Approximate values from a learned model for known or invented materials (not first-principles results):

Within ML-r2SCAN, HfPtZn5 (P-6m2) is found to have a permittivity at 633 nm (ε1) of -1.

CuAu4Al4 (I4/mmm) was studied in ML-r2SCAN, where its permittivity at 633 nm (ε1) equals -14.

GdPtSc (F-43m) was studied in ML-r2SCAN+rVV10, where its permittivity at 633 nm (ε1) equals -1.

ZrZn (Pm-3m) was studied in ML-r2SCAN, where its permittivity at 633 nm (ε1) equals 6.

Within ML-r2SCAN, VNi12Pt3 (Pmmm) is found to have a permittivity at 633 nm (ε1) of -17.

Within ML-r2SCAN, Sr2PtAu3Si4 (P-4m2) is found to have a permittivity at 633 nm (ε1) of -6.

Within ML-r2SCAN, HfCu6Zn5 (Cmmm) is found to have a permittivity at 633 nm (ε1) of -9.

Ta2Ni3Ir2 (P-6m2) was studied in ML-r2SCAN, where its permittivity at 633 nm (ε1) equals 12.